Estimated by a model fitted to DFT

Formula  Functional  Remark  Work of separation [J/m²]
Pm-3m TaIr3(111) on P3121 GaPO4(0001)  ML-estimated r2SCAN+rVV10  this method failed a lab check: work of separation  2.18